orthorhombic CrAlNiO4 [Imma]
functional: ML-HSE06
estimated electronic band gap: 4.25 eV

orthorhombic Ga9Sb7Te3 [Imm2]
functional: ML-HSE06
estimated electronic band gap: 0.83 eV